Estimated by a model fitted to DFT

[estimated HSE06] HfO2 in Pca21, interstitial Fe next to interstitial N (remark: shallow levels aren't counted): (5+/6+) transition level above the valence band = 0.72 eV
[ML-estimated HSE06] cubic indium oxide, Ni–Li defect pair (Ni_i–Li_In) (remark: shallow levels aren't counted): (0/+) donor level above the valence band = 0.48 eV
[estimated r2SCAN] Al2O3 in R-3c, Ta migration by the vacancy mechanism, corundum, on Al's site, paired with a vacancy of Al, charge -1: migration barrier = 2.77 eV
[ML-estimated r2SCAN] Si (silicon), Cu diffusing interstitially, doubly positive: migration barrier = 0.24 eV
[ML-predicted HSE06] GaAs (gallium arsenide), O–Mn defect pair (O_i–Mn_Ga): pairing energy (> 0 is attractive) for Mn_Ga (q = +1) + O_i (q = 0) → (Mn_Ga-O_i) (q = +1) = 0.3 eV
[estimated HSE06] Si2N2O in Cmc21, Al on Si's site next to interstitial Cu: pairing energy (> 0 is attractive) for Al_Si (q = -1) + Cu_i (q = +1) → (Al_Si-Cu_i) (q = 0) = 1.12 eV
[surrogate HSE06] 2H-tungsten disulfide, F–Nb defect pair (F_i–Nb_W): pairing energy (> 0 is attractive) for Fermi energy at the valence band edge = -0.38 eV
[surrogate HSE06] wurtzite ZnO in P63mc, C on Zn's site next to C on Zn's site: pairing energy (> 0 is attractive) for neutral pair from neutral constituents = 2.59 eV